Calculated results with some random noise added

At the approximate HSE06 level, the Na_Cd–Ga_Cd pair in zinc-blende cadmium(II) telluride shows a binding energy Eb (energy released on pairing) for p-type limit, EF = Ev of 0.37 eV.

According to approximate HSE06, the Cᵢ–Sc_Si pair in 4H-carborundum (remark: Sc_Si–C_i(+3) can rearrange into a lower defect; Sc_Si–C_i(+3) may not be converged) has a (+/3+) thermodynamic transition level above the valence band edge of 0.03 eV.

At the approximate HSE06 level, Si on In's site next to a vacancy of O in bixbyite In2O3 in Ia-3 shows a binding energy Eb (energy released on pairing) for neutral defects of 0.69 eV.

According to approximate HSE06, the Hᵢ–Ga_Al pair in α-aluminum(III) oxide (remark: Ga_Al–H_i(-3) has rearranged away from the named sites; some electrons of Ga_Al–H_i(-3) may be the host's own; some electrons of Ga_Al(-2) may be the host's own) has a binding energy Eb (energy released on pairing) for Ga_Al²⁻ + Hᵢ⁻ → (Ga_Al-Hᵢ)³⁻ of -0.38 eV.

According to approximate r²SCAN, Mo migration by the vacancy mechanism in NiSi2 in Fm-3m (fluorite-type, on Ni's site, paired with a vacancy of Ni) (remark: In r2SCAN the search met a form with two or more host atoms on other elements' sites, 2.7 eV under the path's top; The r2SCAN search in 96 sites also met a path whose top is at only about 2.5 eV) has a 3D migration barrier of 3.29 eV.

According to approximate r²SCAN, interstitial Mn (Mnᵢ) diffusion in rhombohedral lithium metatantalate in R3c, #161 (doubly positive, unpaired electrons: 5) has a 3D migration barrier of 2.47 eV.

According to approximate r²SCAN, Sb migration by the interstitial mechanism in Ge in Fd-3m (diamond-cubic, charge +1) has a 3D migration barrier of 0.84 eV.

According to approximate HSE06, the Si_Hf–Lu_Hf pair in baddeleyite-type hafnium(IV) oxide has a binding energy Eb (energy released on pairing) for Lu_Hf⁻ + Si_Hf⁺ → (Lu_Hf-Si_Hf)⁰ of 0.33 eV.

According to approximate HSE06, interstitial vanadium diffusion in zinc-blende indium monophosphide in F4̄3m, #216 (triply positive, unpaired electrons: 2) (remark: The program warned of excitonic_instability at the lowest form or on the highest hop, so an electronic state may not be the lowest) has a 3D migration barrier of 1.31 eV.

According to approximate HSE06, interstitial W (Wᵢ) diffusion in rutile titanium(IV) oxide in P4₂/mnm, #136 (net charge +6) has a migration energy barrier Em parallel to the (0 0 1) plane of 1.35 eV.

According to approximate HSE06, the V_As–Cu_Ga pair in zinc-blende gallium monoarsenide in F4̄3m, #216 (remark: the host may rearrange around Cu_Ga–v_As(-3); v_As can rearrange into a lower defect) has a binding energy Eb (energy released on pairing) for Cu_Ga²⁻ + V_As⁻ → (Cu_Ga-V_As)³⁻ of 0.22 eV.

According to approximate HSE06, the N_O–Li_Zn pair in monoclinic indium gallium zinc oxide in P2/m, #10 (atomically ordered alloy) has a binding energy Eb (energy released on pairing) for Li_Zn⁻ + N_O⁻ → (Li_Zn-N_O)²⁻ of -0.45 eV.

At the approximate HSE06 level, H migration by the interstitial mechanism in BAs in F-43m (zinc-blende, charge +1) shows a 3D migration barrier of 0.93 eV.

At the approximate HSE06 level, Be on Ga's site next to Ti on Ga's site in β-Ga2O3 in C2/m shows a binding energy Eb (energy released on pairing) for Be_Ga⁻ + Ti_Ga⁰ → (Be_Ga-Ti_Ga)⁻ of 0.13 eV.

At the approximate HSE06 level, the V_O–N_O pair in m-zirconium(IV) oxide shows a binding energy Eb (energy released on pairing) for n-type limit, EF = Ec of -0.31 eV.

According to approximate HSE06, Y on Al's site next to Zn on Al's site in wurtzite AlN in P63mc has a (-/0) thermodynamic transition level above the valence band edge of 1.07 eV.

At the approximate HSE06 level, Si migration by the interstitial mechanism in GaP in F-43m (zinc-blende, charge 0) shows a 3D migration barrier of 0.95 eV.

According to approximate HSE06, the S_C–Mg_C pair in diamond (carbon) has a binding energy Eb (energy released on pairing) for EF = Ev + Eg/2 of 5.71 eV.

According to approximate r²SCAN, interstitial Mn (Mnᵢ) diffusion in bulk 2H-tungsten(IV) sulfide in P6₃/mmc, #194 (doubly positive, unpaired electrons: 5) has a migration energy barrier Em parallel to the (0 0 1) plane of 1.18 eV.

At the approximate r²SCAN level, interstitial Hf (Hfᵢ) diffusion in cuprite red copper oxide in Pn3̄m, #224 (doubly positive) (remark: At the lowest form or the saddle a carrier is only weakly bound, and spreads over much of the supercell; The lowest form's or the saddle's largest moves, in the smaller cell and then in HSE06, add up to over 0.8 Å, so HSE06's value is less sure; At the highest saddle the closed shell isn't the lowest electronic state) shows a 3D migration barrier of 0.77 eV.

At the approximate HSE06 level, the V_Zn–Li_Zn pair in zinc-blende ZnSe (remark: Li_Zn–v_Zn can rearrange into a lower defect; the host may rearrange around v_Zn(+1)) shows a binding energy Eb (energy released on pairing) for Li_Zn⁻ + V_Zn⁺ → (Li_Zn-V_Zn)⁰ of 0.59 eV.

At the approximate HSE06 level, the B_Si–Al_Si pair in sinoite (disilicon dinitride oxide) shows a binding energy Eb (energy released on pairing) for Al_Si⁰ + B_Si⁰ → (Al_Si-B_Si)⁰ of 0.53 eV.

At the approximate HSE06 level, the V_Si–C_Si pair in diamond cubic elemental silicon in Fd3̄m, #227 shows a binding energy Eb (energy released on pairing) for EF = Ev + Eg/2 of 0.52 eV.

At the approximate HSE06 level, the Ge_Ga–Be_Ga pair in wurtzite gallium mononitride shows a binding energy Eb (energy released on pairing) for neutral defects of 3.25 eV.

According to approximate HSE06, Mg on Al's site next to N on O's site in rhombohedral LaAlO3 in R-3c has a binding energy Eb (energy released on pairing) for Mg_Al⁻ + N_O⁻ → (Mg_Al-N_O)²⁻ of -0.6 eV.

At the approximate HSE06 level, P on Ge's site next to a vacancy of O in alpha-quartz GeO2 in P3121 (remark: the host may rearrange around P_Ge(-1)) shows a binding energy Eb (energy released on pairing) for P_Ge⁻ + V_O⁰ → (P_Ge-V_O)⁻ of -0.02 eV.

At the approximate HSE06 level, the Si_Hf–C_O pair in monoclinic hafnium zirconate in Pc, #7 (atomically ordered alloy) (remark: the host may rearrange around C_O–Si_Hf(+6); C_O–Si_Hf(+6) may not be converged; the host may rearrange around C_O(+6); C_O(+6) may not be converged) shows a binding energy Eb (energy released on pairing) for C_O⁶⁺ + Si_Hf⁰ → (C_O-Si_Hf)⁶⁺ of 2.56 eV.

According to approximate HSE06, the V_Zn–Mg_Zn pair in wurtzite zinc monoxide in P6₃mc, #186 has a binding energy Eb (energy released on pairing) for Mg_Zn⁰ + V_Zn⁻ → (Mg_Zn-V_Zn)⁻ of -0.38 eV.

According to approximate HSE06, the V_O–N_O pair in hexagonal lanthanum sesquioxide (remark: a level of v_O(-1) may be missing; a level of N_O–v_O may be missing) has a binding energy Eb (energy released on pairing) for N_O⁻ + V_O⁻ → (N_O-V_O)²⁻ of -0.18 eV.

According to approximate HSE06, B on Si's site next to Ge on Si's site in α-quartz SiO2 in P3221 has a binding energy Eb (energy released on pairing) for neutral defects of 0.28 eV.